Surrogate-model predictions for possibly hypothetical materials (not calculations).

Ni2CuGe3 in P4/mmm, (001) surface plane by ML-r2SCAN => E_vac − E_F 4.6 eV
ZrN2Ni3 in C2/m, (20-1) surface plane by ML-r2SCAN => E_vac − E_F 4.3 eV